Machine-learning estimates for materials that may not exist (not calculations):

We ran an ML model of the study of a defect (r²SCAN+rVV10, against HSE06's band edges) on interstitial Fe in Sb16Se21S3 (P-1) (remark: further charges may be stable) and found that its ΔE_f of the defect at midgap under optimal growth conditions for its formation is 1.17 eV. We ran ML-r²SCAN with HSE06 band edges on a Si substitutional on B in hexagonal boron nitride (BN) (P6₃mc) (in the growth that favours it most) (remark: further charges may be stable) and found that its E_form (E_F at midgap) is 3.15 eV. We ran ML-r²SCAN with HSE06 band edges on an O monovacancy in monoclinic ytterbium orthotantalate (YbTaO₄) (P2₁/c) (in the growth that favours it most) (remark: further charges may be stable) and found that its E_form (E_F at midgap) is -0.57 eV. When a Li substitutional on Hg in cubic ordered Hg₀.₂₅Cd₀.₇₅S (P-43m) (in the growth that favours it most) is calculated with ML-r²SCAN+rVV10 with HSE06 band edges (remark: further charges may be stable), the E_form (E_F at midgap) is 0.36 eV. When interstitial H in monoclinic Ta₂SiO₇ (P2₁) is calculated with an ML model of the study of a defect (r²SCAN, against HSE06's band edges) (remark: further charges may be stable), the ΔE_f of the defect at midgap under optimal growth conditions for its formation is -0.35 eV. We ran ML-r²SCAN+rVV10 with HSE06 band edges on S vacancy in C16H8S3 (Pmn21) (in the growth that favours it most) (remark: further charges may be stable) and found that its E_form (E_F at midgap) is 0.69 eV. When interstitial H in tetragonal Ga₂SiSe (I-42d) (in the growth that favours it most) is calculated with ML-r²SCAN with HSE06 band edges (remark: further charges may be stable), the E_form (E_F at midgap) is 1.65 eV. We ran ML-r²SCAN with HSE06 band edges on a Sb substitutional on Sn in orthorhombic dizinc stannate (Zn₂SnO₄) (Imma) (in the growth that favours it most) (remark: further charges may be stable) and found that its E_form (E_F at midgap) is -1.07 eV. We ran ML-r²SCAN+rVV10 with HSE06 band edges on F on S's site in Sb2S3 (Pnma) (in the growth that favours it most) (remark: further charges may be stable) and found that its E_form (E_F at midgap) is 0.28 eV. We ran an ML model of the study of a defect (r²SCAN, against HSE06's band edges) on interstitial Co in Cd2Ge2AsP3 (C2) (remark: further charges may be stable) and found that its ΔE_f of the defect at midgap under optimal growth conditions for its formation is 2.68 eV. When a Li substitutional on Ca in cubic Ca₆HfO₈ (Fm-3m) is calculated with an ML model of the study of a defect (r²SCAN, against HSE06's band edges, with one trapped carrier's self-interaction removed) (remark: further charges may be stable), the ΔE_f of the defect at midgap under optimal growth conditions for its formation is -0.06 eV. We ran an ML model of the study of a defect (r²SCAN+rVV10, against HSE06's band edges) on Sb on Se's site in MgZnSe2 (Pmn21) (remark: further charges may be stable) and found that its ΔE_f of the defect at midgap under optimal growth conditions for its formation is 1.43 eV. We ran ML-r²SCAN+rVV10 with HSE06 band edges on a Zn monovacancy in monoclinic HgZn₂Se₃ (Cc) (in the growth that favours it most) (remark: further charges may be stable) and found that its E_form (E_F at midgap) is 1.25 eV. When a N substitutional on S in trigonal molybdenum sulfoselenide (MoSeS) (P-3m1) (in the growth that favours it most) is calculated with ML-r²SCAN+rVV10 with HSE06 band edges (remark: further charges may be stable), the E_form (E_F at midgap) is 1.21 eV. We ran ML-r²SCAN+rVV10 with HSE06 band edges on a Co substitutional on Sc in rhombohedral La₉ScAl₄S₂₁ (R3) (in the growth that favours it most) (remark: further charges may be stable) and found that its E_form (E_F at midgap) is 0.49 eV. We ran ML-r²SCAN with HSE06 band edges on a Cl substitutional on Te in tetragonal Cs₃AgTe (P4/nmm) (in the growth that favours it most) (remark: further charges may be stable) and found that its E_form (E_F at midgap) is 0.46 eV. When the Sc self-interstitial in monoclinic BiSc₃Se₆ (P2₁/m) (in the growth that favours it most) is calculated with ML-r²SCAN with HSE06 band edges (remark: further charges may be stable), the E_form (E_F at midgap) is 1.37 eV. We ran ML-r²SCAN with HSE06 band edges on a N substitutional on Se in cubic Ca₄Cd₅PoTe₄Se₄ (I-43m) (in the growth that favours it most) (remark: further charges may be stable) and found that its E_form (E_F at midgap) is 2.48 eV. When an O monovacancy in tetragonal indium(II) oxide (InO) (I4/mmm) (in the growth that favours it most) is calculated with ML-r²SCAN with HSE06 band edges (remark: further charges may be stable), the E_form (E_F at midgap) is 0.28 eV. When a N substitutional on O in orthorhombic hafnium dioxide (HfO₂) (Pnma) (in the growth that favours it most) is calculated with ML-r²SCAN with HSE06 band edges (remark: further charges may be stable), the E_form (E_F at midgap) is 1.56 eV. When Si on Cu's site in CuInSeS (Cc) (in the growth that favours it most) is calculated with ML-r²SCAN with HSE06 band edges (remark: further charges may be stable), the E_form (E_F at midgap) is 1.43 eV. We ran ML-r²SCAN with HSE06 band edges on Te on the Tm site in trigonal TmCuTe₂ (P3m1) (in the growth that favours it most) (remark: further charges may be stable) and found that its E_form (E_F at midgap) is 1.58 eV. When interstitial Ca in tetragonal Si₂BAs (I-42d) is calculated with an ML model of the study of a defect (r²SCAN, against HSE06's band edges) (remark: further charges may be stable), the ΔE_f of the defect at midgap under optimal growth conditions for its formation is 4.67 eV. When a Cd substitutional on Sc in tetragonal scandium orthovanadate (ScVO₄) (I4₁/a) (in the growth that favours it most) is calculated with ML-r²SCAN with HSE06 band edges (remark: further charges may be stable), the E_form (E_F at midgap) is 1.02 eV. We ran ML-r²SCAN with HSE06 band edges on a Cl substitutional on S in monoclinic K₂ZnZrS₄ (Cm) (in the growth that favours it most) (remark: further charges may be stable) and found that its E_form (E_F at midgap) is -0.22 eV. We ran ML-r²SCAN with HSE06 band edges on a Cl substitutional on O in monoclinic scandium orthoniobate (ScNbO₄) (P2/c) (in the growth that favours it most) (remark: further charges may be stable) and found that its E_form (E_F at midgap) is 0.88 eV. When a Sr substitutional on S in rhombohedral Ge₃Ir₂S₃ (R-3) (in the growth that favours it most) is calculated with ML-r²SCAN with HSE06 band edges (remark: further charges may be stable), the E_form (E_F at midgap) is 3.64 eV. We ran ML-r²SCAN with HSE06 band edges on a Si substitutional on B in vaterite-type dysprosium orthoborate (C2/c) (in the growth that favours it most) (remark: further charges may be stable) and found that its E_form (E_F at midgap) is 0.20 eV. When a Ga substitutional on Si in tetragonal Be₅Al₆Si₅As₁₆ (P-4) is calculated with an ML model of the study of a defect (r²SCAN, against HSE06's band edges) (remark: further charges may be stable), the ΔE_f of the defect at midgap under optimal growth conditions for its formation is -0.26 eV. We ran ML-r²SCAN+rVV10 with HSE06 band edges on a P monovacancy in orthorhombic K₂TiP₂ (Ibam) (in the growth that favours it most) (remark: further charges may be stable) and found that its E_form (E_F at midgap) is 0.97 eV. When a F substitutional on O in rhombohedral Zn₃InGaO₆ (R3m) (in the growth that favours it most) is calculated with ML-r²SCAN with HSE06 band edges (remark: further charges may be stable), the E_form (E_F at midgap) is -0.95 eV. When interstitial H in monoclinic Bi₁₄O₁₆(SO₂)(SO₄)₄ (C2) is calculated with an ML model of the study of a defect (r²SCAN+rVV10, against HSE06's band edges, with one trapped carrier's self-interaction removed) (remark: further charges may be stable), the ΔE_f of the defect at midgap under optimal growth conditions for its formation is 0.47 eV.